Surrogate-model predictions

compound & functional & remark & work of separation [J/m²] \\
\hline
tetragonal YSi$_{2}$(001) on a NaYS$_{2}$(10$\bar{1}$4) substrate & ML-estimated r²SCAN+rVV10 & this method failed a lab check: work of separation & 0.77 \\
TiAl(110) on a Sb$_{2}$Se$_{3}$(101) substrate & ML-estimated r²SCAN+rVV10 & this method failed a lab check: work of separation & 1.63 \\
LaZn$_{5}$(10$\bar{1}$0) on an AlAs(110) substrate & ML-estimated r²SCAN+rVV10 & this method failed a lab check: work of separation & 1.99 \\
ScS(100) on a FeRh(100) substrate & ML-estimated r²SCAN+rVV10 & - & 1.96 \\